Estimates, from a fitted model

ML-estimated band gap energy [electron-volts]:
CuNa$_{2}$Cl$_{3}$Br: 2.14
Sn2BiS2Br3: 1.79
TbSe$_{4}$Br$_{13}$: 2.37
Ga$_{3}$Al$_{7}$Mn$_{3}$Ge$_{2}$Se$_{14}$: 2.45
cubic LaAs$_{0.94}$P$_{0.06}$ [Fm-3m]: 0.40
FeEu$_{2}$Ge$_{2}$S$_{6}$O: 2.03
In$_{3}$AsSe$_{3}$: 1.25
Li3AlSb2: 1.28
BiV$_{2}$LaO$_{8}$: 2.62
Ca2GeS4: 2.96
Cr$_{0.04}$Mo$_{0.96}$O$_{8}$N$_{2}$: 3.30
AgIn$_{0.01}$As$_{0.99}$Se$_{2}$: 1.24
cubic Na$_{0.09}$Cs$_{2.91}$BiSe$_{3}$ [P2$_{1}$3]: 1.81
GaAs$_{0.97}$N$_{0.03}$: 1.25
Ba3Bi2SeO9: 2.58
Cs$_{2}$Cd$_{2.94}$Be$_{0.06}$Te$_{4}$: 2.44